| Formula | Symmetry | System | Method | Remark | Result |
|---|---|---|---|---|---|
| CaGe2O7V | C2 | - | ML-HSE06, on the structure from r2SCAN+U | - | electronic permittivity 3.80 |
| GaSb0.5As0.5/ZnS0.25Se0.4375Te0.3125 heterojunction grown on GaSb(001) | - | - | ML-HSE06+SOC | this method failed a lab check | hole barrier from the first layer into the second 0.74 eV |
| Co2Ni11O28V4 | P1 | - | ML-r2SCAN+U | - | formation energy -1.43 eV/atom |
| In2MgSn5 | Imm2 | - | ML-DFT (r2SCAN) | - | plasma frequency 7.18 eV |
| Al3CaHfIr4 | P4/mmm | (001) face | ML-DFT (r2SCAN) | - | work function 2.58 eV |
| AgClGd2Se3 | P2_1/m | Gd-on-Ag antisite defect | ML-hybrid DFT (HSE06) | further charges may be stable | transition level above valence band (+1/0) 1.99 eV |
| β-Al0.5In0.25Ga1.25O3/β-Ga0.75Al1.25O3 heterojunction grown on β-Ga2O3(−201) | - | - | an ML model of a dielectric-dependent hybrid+SOC | this method failed a lab check | hole barrier from the first layer into the second 0.43 eV |
| RbAsBrF3 | I-42m | (101) surface, from the bulk band edges | ML-hybrid DFT (HSE06) | - | ionization potential 6.90 eV |
| V4SiW2 | Cmcm | Si and V on each other's sites, charge: 0 | ML-DFT (r2SCAN) | - | energy to exchange two nearby atoms 1.42 eV |
| MgSO4 | Cmcm | neutral S vacancy, S-rich | ML-DFT (r2SCAN) | - | formation energy 9.83 eV |
| AsGa7La2Se23 | I-42d | Ga-on-Se antisite defect | ML-r2SCAN with HSE06 band edges | further charges may be stable | transition level above valence band (0/-1) 1.25 eV |
| Mg4Se3S | R3m | (0001) surface, from the bulk band edges | ML-r2SCAN+rVV10 | - | ionization potential 6.75 eV |
| HfMgZn5Si6O20 | Imma | - | ML-DFT (r2SCAN) | - | electron effective mass 0.46 m_e |
| B2Fe5Ni | I4/mcm | (312) face | ML-DFT (r2SCAN) | - | work function 4.49 eV |
| As2Cu4Na | P31m | (10-10) face | ML-DFT (r2SCAN) | - | work function 3.90 eV |
| antifluorite Na2O (111) covered by hexagonal WC (10-10) | - | - | ML-r2SCAN+rVV10 with HSE06 band edges | this method failed a lab check | electron barrier 2.69 eV |